{"formula": "Co2LaO4", "sg": "Fd-3m", "xc": "ML-r²SCAN+U", "formation enthalpy [eV atom⁻¹]": -2.00}
{"formula": "Bi2Ti4O11", "sg": "C2/c", "xc": "ML-DFT (r2SCAN)", "effective mass (holes) [m_0]": 3.00}